Machine-learning estimates.

1. Al4BeMg3Te16Y4 in P31m, evaluated at temperature T = 300 K: ML-r2SCAN+rVV10 lattice thermal conductivity κ_pure of isotopically pure material 2.60 W/(m·K)
2. MgY2Te4 (magnesium yttrium telluride) in Cccm: ML-r2SCAN+rVV10 r2SCAN-BTE orientationally averaged lattice thermal conductivity at room temperature in the isotopically pure limit 2.32 W/(m·K)
3. Br4I2K2Pd in I4/mmm, evaluated at temperature T = 300 K: ML-r2SCAN+rVV10 lattice thermal conductivity κ_pure of isotopically pure material 0.45 W/(m·K)
4. O2Se2SnSr2 in C2/m, evaluated at temperature T = 300 K: ML-r2SCAN meta-GGA lattice thermal conductivity κ_pure of isotopically pure material 3.3 W/(m·K)
5. Mg4ThN4 (magnesium thorium nitride) in Cmcm, temperature: 300: ML-r2SCAN meta-GGA r2SCAN-BTE orientationally averaged lattice thermal conductivity at room temperature in the isotopically pure limit 4.7 W/(m·K)
6. BaSb2Se4 in P-42_1c: ML-r2SCAN meta-GGA r2SCAN-BTE orientationally averaged lattice thermal conductivity at room temperature in the isotopically pure limit 0.49 W/(m·K)
7. K2Li2O4Si in P-1, evaluated at temperature T = 300 K: ML-r2SCAN meta-GGA lattice thermal conductivity κ_pure of isotopically pure material 1.68 W/(m·K)
8. KZnP (potassium zinc phosphide) in P6_3/mmc, evaluated at temperature T = 300 K: ML-r2SCAN+rVV10 lattice thermal conductivity κ_pure of isotopically pure material 6.8 W/(m·K)
9. Mg3HgS4 (magnesium mercury sulfide) in P-43m: ML-r2SCAN+rVV10 r2SCAN-BTE orientationally averaged lattice thermal conductivity at room temperature in the isotopically pure limit 4.8 W/(m·K)
10. Cl3O10Sm3Ti3Zn in P-1, evaluated at temperature T = 300 K: ML-r2SCAN meta-GGA lattice thermal conductivity κ_pure of isotopically pure material 2.57 W/(m·K)
11. intermetallic LiVCoAl in F-43m, evaluated at temperature T = 300 K: ML-r2SCAN meta-GGA lattice thermal conductivity κ_pure of isotopically pure material 32 W/(m·K)
12. Sc2HfS5 (scandium hafnium sulfide) in C2/m: ML-r2SCAN meta-GGA r2SCAN-BTE orientationally averaged lattice thermal conductivity at room temperature in the isotopically pure limit 5.6 W/(m·K)